Output of a DFT surrogate (not calculations)

Compound; Symmetry; Theory; Remark; Predicted band gap [eV]
K2Cr3Zr4Si3O24; P1; ML-r2SCAN; -; 2.1
P2Se6TbTl; P21; ML-r²SCAN+rVV10; 4f levels left out; 1.7
MoCoGa; Pnma; ML-PBEsol; -; 0.0
C15H19CuN3O2; P-1; ML-r²SCAN+rVV10; -; 1.7
Bi7CoSb24S48; P3221; ML-r²SCAN+rVV10; -; 0.8
Mg4Ni9Ru9W2; Pca21; ML-r2SCAN; -; 0.0
Sr5Cd3; I4/mcm; ML-r2SCAN; -; 0.0
Ga4La2Y3; P21/c; ML-r2SCAN; -; 0.0
AgNa3O12Ta4; Cmcm; ML-r2SCAN; -; 2.4
Ag2SbTi; P4/mmm; ML-r2SCAN; -; 0.0
N4ReTi3; Pmn21; ML-r2SCAN; -; 0.0
Br10CdHfPb2; Cmm2; ML-r²SCAN+rVV10; -; 3.2